Estimates, from a fitted model

Columns: ML-estimated work function [eV]; ML-estimated atomic volume [Å³]
AgRb₃C₄N₄O₄ is 4.21 18.5
SnH₅MgBr₃N₂ is 4.79 17.7
aluminium monoselenide is 5.36 24
Co(SbTe2)2 is 4.89 28
PbZn₃O is 4.38 16.8
Co₅S₃ is 5.02 13.0
RuGe₀.₄Sb₂Te₀.₆ is 4.84 23
La0.1Sr0.9B6 is 2.94 10.6